Estimated by a model fitted to DFT

Crystal & Method & Remark & Result \\
\hline
ferroelectric orthorhombic HfO$_{2}$(100) covered by Ta$_{2}$N(10$\bar{1}$0) & ML-predicted r2SCAN+rVV10 & this method failed a lab check: work of separation & work of separation (WoS) 3.3 J m-2 \\
Fm-3m Pb(100) on P63/mmc ScAl3C3(10-10) & ML-predicted r2SCAN+rVV10 & this method failed a lab check: work of separation & work of separation (WoS) 0.7 J m-2 \\
Fm-3m NbN(100) on I4/mcm Fe2B(211) & ML-predicted r2SCAN+rVV10 & - & work of separation (WoS) 2.6 J m-2 \\
cubic La(100) covered by V$_{3}$B$_{2}$(100) & ML-predicted r2SCAN+rVV10 & - & work of separation (WoS) 3.1 J m-2 \\
HfS$_{3}$(001) covered by MgSc$_{2}$S$_{4}$(100) & ML-predicted r2SCAN+rVV10 & - & work of separation (WoS) 0.1 J m-2 \\
C2/m BaBiO3(001) on Pnnm InS(101) & ML-predicted r2SCAN+rVV10 & - & work of separation (WoS) 0.9 J m-2 \\
ZrIr$_{3}$(111) covered by V$_{3}$Ge(111) & ML-predicted r2SCAN+rVV10 & - & work of separation (WoS) 4.7 J m-2 \\
Sc$_{5}$Si$_{3}$(10$\bar{1}$0) covered by V$_{3}$Si(110) & ML-predicted r2SCAN+rVV10 & - & work of separation (WoS) 3.8 J m-2 \\
Sb$_{2}$Te$_{3}$(0001) covered by Cu$_{2}$SnTe$_{3}$(101) & ML-predicted r2SCAN+rVV10 & this method failed a lab check: work of separation & work of separation (WoS) 0.4 J m-2 \\
monoclinic BiVO$_{4}$(110) covered by Nb$_{2}$C(100) & ML-predicted r2SCAN+rVV10 & this method failed a lab check: work of separation & work of separation (WoS) 2.6 J m-2 \\
Al(001) on Sr-ended SrZrO3(010) (orthorhombic perovskite structure) & ML-predicted r2SCAN+rVV10 & this method failed a lab check: a work of adhesion's change between two substrates & interfacial cleavage energy 1.1 J m-2 \\
TiSe$_{2}$(0001) covered by NbRu(101) & ML-predicted r2SCAN+rVV10 & - & work of separation (WoS) 2.1 J m-2 \\
I41/amd YSi2(101) on Pbam Ru5Si3(010) & ML-predicted r2SCAN+rVV10 & - & work of separation (WoS) 3.7 J m-2 \\
TcP$_{3}$(100) covered by MoB$_{2}$(10$\bar{1}$4) & ML-predicted r2SCAN+rVV10 & this method failed a lab check: work of separation & work of separation (WoS) 2.4 J m-2 \\
Sc$_{2}$Te$_{3}$(001) covered by Cu$_{2}$ZnSiTe$_{4}$(110) & ML-predicted r2SCAN+rVV10 & - & work of separation (WoS) 0.7 J m-2 \\
CuAu$_{3}$(111) covered by Sb$_{2}$Te(0001) & ML-predicted r2SCAN+rVV10 & - & work of separation (WoS) 1.1 J m-2 \\
4H SiC(10$\bar{1}$0) covered by Tc(10$\bar{1}$0) & ML-predicted r2SCAN+rVV10 & this method failed a lab check: work of separation & work of separation (WoS) 3.7 J m-2 \\
Ti(0001) on top of C49-structured TiSi$_{2}$(111) & ML-predicted r2SCAN+rVV10 & this method has passed no lab check, and failed one on pairs that react & interfacial cleavage energy 4.3 J m-2 \\
NdSF(001) covered by CuGaSe$_{2}$(101) & ML-predicted r2SCAN+rVV10 & - & work of separation (WoS) 0.4 J m-2 \\
Nb$_{2}$O$_{5}$(100) covered by Pd$_{2}$Si(11$\bar{2}$1) & ML-predicted r2SCAN+rVV10 & this method failed a lab check: work of separation & work of separation (WoS) 1.3 J m-2 \\
Pt$_{2}$Si(112) covered by ScGe$_{2}$(021) & ML-predicted r2SCAN+rVV10 & - & work of separation (WoS) 2.4 J m-2 \\
MgSiAs$_{2}$(001) covered by GaAs(100) & ML-predicted r2SCAN+rVV10 & - & work of separation (WoS) 1.9 J m-2 \\
BaZrO$_{3}$(100) covered by TbZn(111) & ML-predicted r2SCAN+rVV10 & this method failed a lab check: work of separation & work of separation (WoS) 2 J m-2 \\
Mg$_{2}$SiO$_{4}$(100) covered by ZnCl$_{2}$(110) & ML-predicted r2SCAN+rVV10 & - & work of separation (WoS) 0.8 J m-2 \\